Values estimated by a neural network for possibly hypothetical materials (not first-principles results).

Pnma GeSe(100) on P63/mmc MoTe2(0001), fit 2 | ML-r²SCAN+rVV10 with HSE06 band edges | valence band offset of GeSe with respect to MoTe2 0.24 eV
P63/mmc MoTe2(0001) on P4mm BaTiO3(100) | ML-r²SCAN+rVV10 with HSE06 band edges | valence band offset of MoTe2 with respect to BaTiO3 1.92 eV
film of orthorhombic Cu2ZnSiS4(010) on tetragonal CuInS2(110), fit 2 | ML-r²SCAN+rVV10 with HSE06 band edges | valence band offset of Cu2ZnSiS4 with respect to CuInS2 -0.30 eV
film of cubic RuTe2(100) on orthorhombic SrCaSn(001) | ML-r²SCAN+rVV10 with HSE06 band edges | valence band offset of RuTe2 with respect to SrCaSn -1.05 eV